Surrogate-model predictions

## P4/mmm TiAl(101) on P63/mmc Pt2B(0001)
surrogate r2SCAN+rVV10 results
work of separation: 4.92 J/m^2

## MgS (100)/BaO2 (001) interface
surrogate r2SCAN+rVV10 results
work of separation: 1 J/m^2

## Ti3AlC (100)/Zr3AlN (021) interface
surrogate r2SCAN+rVV10 results
work of separation: 3.69 J/m^2

## Pnnm PtO2(010) on I4/mmm Cs2HgO2(001)
surrogate r2SCAN+rVV10 results
work of separation: 0.64 J/m^2

## As (0001)/AlInP2 (112) [zincblende (110)] interface
surrogate r2SCAN+rVV10 results
remark: this method failed a lab check: work of separation
work of separation: 0.44 J/m^2

## NiSi (001)/SrZn2P2 (10-11) interface
surrogate r2SCAN+rVV10 results
remark: this method failed a lab check: work of separation
work of separation: 1.45 J/m^2

## PdF4 (010)/Si2N2O (110) interface
surrogate r2SCAN+rVV10 results
work of separation: 2.5 J/m^2

## R-3m NaTlO2(10-14) on F-43m ZnSe(110)
surrogate r2SCAN+rVV10 results
work of separation: 0.47 J/m^2

## Pm-3m PrMg(100) on Pm-3n Nb3Sn(111)
surrogate r2SCAN+rVV10 results
work of separation: 2.6 J/m^2

## ZrAl3 (001)/PdSb2 (100) interface
surrogate r2SCAN+rVV10 results
work of separation: 1.81 J/m^2

## Au (100)/Ba3P2O8 (0001) interface
surrogate r2SCAN+rVV10 results
remark: this method failed a lab check: work of separation
work of separation: 0.45 J/m^2

## P63/mcm Zr5Si3(10-10) on P-62m TaN(10-11)
surrogate r2SCAN+rVV10 results
work of separation: 3.67 J/m^2